{"compound": "YAlSeS2", "space_group": "Pnma", "method": "ML-r2SCAN meta-GGA", "electronic dielectric permittivity ε_el (r2SCAN meta-GGA)": 6.90}
{"compound": "CdHg3Mg4Li8P8", "space_group": "No. 4", "method": "ML-r2SCAN meta-GGA", "electronic dielectric permittivity ε_el (r2SCAN meta-GGA)": 8.5}
{"compound": "MoMgO4", "space_group": "No. 141", "method": "ML-r2SCAN meta-GGA", "electronic dielectric permittivity ε_el (r2SCAN meta-GGA)": 3.33}
{"compound": "Cr3In2O12", "space_group": "No. 60", "method": "ML-r2SCAN meta-GGA", "electronic dielectric permittivity ε_el (r2SCAN meta-GGA)": 3.30}
{"compound": "Al2NiSe4", "space_group": "No. 74", "method": "ML-r2SCAN+U and HSE06", "high-frequency relative permittivity": 7.42}
{"compound": "La2TiPbO6", "space_group": "P-1", "method": "ML-r2SCAN meta-GGA", "high-frequency relative permittivity": 5.26}
{"compound": "SrSnN2", "space_group": "R-3m", "method": "ML-HSE06 hybrid DFT", "high-frequency relative permittivity": 6.48}
{"compound": "LiTaB2O6", "space_group": "No. 148", "method": "ML-HSE06, on the structure from r2SCAN", "high-frequency dielectric constant (HSE06)": 3.37}